Properties predicted by machine learning for known or invented materials (not simulated directly)

## MgAuZn(100) slab (space group Pnma)
ML-r2SCAN results
electron work function: 3.5 eV

## Ge(110) covered by Nb3Au
ML-r2SCAN results
interfacial energy: 0.5 J m⁻²

## rhombohedral Pt3Te4(0001)/tetragonal RbAlF4(001) stack
ML-r2SCAN+rVV10 with HSE06 band edges results
remark: this method failed a lab check
Ec − EF at the interface: 5.6 eV

## W3O6(BO3)2 (space group P1)
ML-r2SCAN+U+rVV10 results
bulk modulus B: 63 GPa

## NiCuIn4 (space group P4/mmm)
ML-r2SCAN results
predicted band gap: 0.0 eV

## Ca12BiAsS8 (space group Pmm2)
ML-HSE06 results
predicted band gap: 0.7 eV

## BaPb3O4(10-10) slab (space group P-62c)
ML-r2SCAN results
valence band maximum below the vacuum level: 4.8 eV

## Mn2GeS4 (space group P3)
ML-LDA results
bulk modulus B: 52 GPa

## Ge2Sb2S7 (space group R3)
ML-r2SCAN results
electron effective mass: 1.0 m_0

## R-3m Bi2Se3(0001) on Pna21 BiInO3(110), fit 3
ML-r2SCAN+rVV10 with HSE06 band edges results
valence band offset Ev(Bi2Se3) − Ev(BiInO3): 0.5 eV

## SrY3Al8 (space group R3m)
ML-r2SCAN results
E_f: -0.5 eV/atom

## La2Zn3InAl4 (space group P-4m2), (112) surface
ML-PBEsol results
surface energy per unit area: 1.1 J m⁻²